CuPd6Al in Cmmm was studied in ML-r2SCAN meta-GGA, where its maximum plasma frequency equals 5.18 eV.
Within ML-r2SCAN meta-GGA, Mn$_2$MoV in P4/mmm is found to have a maximum plasma frequency of 5.35 eV.
Within ML-r2SCAN meta-GGA, Au$_2$CaHf in P4/mmm is found to have a maximum plasma frequency of 5.24 eV.
Ga$_9$Lu$_2$NbNi$_2$Y in Cmcm was studied in ML-r2SCAN meta-GGA, where its maximum plasma frequency equals 4.14 eV.
Al$_3$HoMgRu$_5$Si$_6$ in Immm was studied in ML-r2SCAN meta-GGA, where its maximum plasma frequency equals 2.33 eV.
O$_{12}$Pd$_2$Y$_5$ in C2/m was studied in ML-r2SCAN meta-GGA, where its maximum plasma frequency equals 1.04 eV.
Within ML-r2SCAN meta-GGA, GaGe$_2$Mn$_{14}$V$_7$Zn$_8$ in P1 is found to have a maximum plasma frequency of 2.50 eV.
Within ML-r2SCAN meta-GGA, ordered Mg$_{2.5}$Zn$_{0.5}$Pd in Pbam is found to have a maximum plasma frequency of 6.37 eV.
Within ML-r2SCAN meta-GGA, Pd$_6$SiY$_2$ in Immm is found to have a maximum plasma frequency of 3.77 eV.
CsF$_8$Pu$_2$ in C2/m was studied in ML-r2SCAN+U, where its maximum plasma frequency equals 0.43 eV.
Within ML-r2SCAN meta-GGA, GeMg$_2$Rh$_3$ in Cmmm is found to have a maximum plasma frequency of 4.82 eV.
Within ML-r2SCAN meta-GGA, Ba5Ca6 in Immm is found to have a maximum plasma frequency of 1.40 eV.
ordered Rb$_{0.5}$K$_{1.5}$IrAs in Pm was studied in ML-r2SCAN+rVV10, where its maximum plasma frequency equals 3.81 eV.
Within ML-r2SCAN+rVV10, CrSe$_4$Zr$_2$ in C2/m is found to have a maximum plasma frequency of 2.50 eV.
CaPd5Sb3 in Cmcm was studied in ML-r2SCAN meta-GGA, where its maximum plasma frequency equals 3.41 eV.
Within ML-r2SCAN meta-GGA, Au$_2$V in I4/mmm is found to have a maximum plasma frequency of 3.76 eV.